Within ML-DFT-r2SCAN, KYGeS4 in P21 is found to have a hole mass of 1.1 m_e. Within ML-DFT-r2SCAN, Bi1 O3 Sb1 in Pna21, #33 is found to have an electronic permittivity by r2SCAN of 5.2. Within ML-DFT-HSE06, S replacing As in As1 Ba1 F1 Zn1 in P4/nmm, #129 (remark: further charges may be stable) is found to have a transition level above valence band (+1/0) of 1.1 eV. Within ML-DFT-r2SCAN, Ba2Li2MgPbF12 in P-1 is found to have a hole mass of 16 m_e. Li3TeH12IrPt4 in P4/mmm was studied in ML-DFT-r2SCAN, where its plasma frequency equals 4.8 eV. amorphous Ba19In8S46Te27 was studied in ML-r2SCAN+rVV10 (remark: a learned potential made the glass), where its formation energy equals -0.7 eV/atom. Ac2 Bi1 Ir1 O8 in Cmmm, #65 was studied in ML-DFT-r2SCAN, where its predicted band gap equals 0.6 eV. the crystalline Pt3W/ZrO2 interface, with 2 interfacial O atoms per nm² was studied in ML-DFT-r2SCAN (remark: a learned potential made the glass), where its unrelaxed work of separation equals 2.8 J/m². Au (111)/Ti2N (101) (anti-rutile type) was studied in ML-r2SCAN+rVV10 (remark: this method failed a lab check), where its work of separation equals 3.1 J/m². Ca3 Ga4 Ru4 in I-43m, #217 was studied in ML-DFT-r2SCAN, where its phonon-limited resistivity at 300 K equals 105 μΩ cm. the Si3La/SiO2 interface was studied in ML-DFT-r2SCAN (remark: a learned potential made the glass; this method failed a lab check), where its effective work function equals 3.4 eV. a B3 I1 In2(0001) slab in R-3m, #166 was studied in ML-DFT-r2SCAN, where its surface energy equals 0.0 J/m². Within ML-r2SCAN+rVV10, Mg2 Se4 Zr1 in Cmmm, #65 is found to have an electron effective mass of 0.5 electron masses. Within ML-DFT-r2SCAN, N4 Ra3 Sc2 in Pnna, #52 is found to have an electronic permittivity of 6.7. Within ML-DFT-HSE06, SrNi2O3(O2) in Pmmn is found to have an electronic permittivity of 5.1. Within ML-r2SCAN+rVV10, MgH2 (100) on a ZnSe (110) substrate (remark: this method failed a lab check) is found to have a work of separation of 0.6 J/m².